Surrogate-model predictions

ML-estimated r2SCAN run on YOF, Se interstitial in charge state -2, rhombohedral finished: rate-limiting migration barrier = 1.57 eV
estimated r2SCAN run on ZrSiO4 in I41/amd, Br migration by the interstitial mechanism, zircon-type, charge -1 finished: migration barrier = 0.2 eV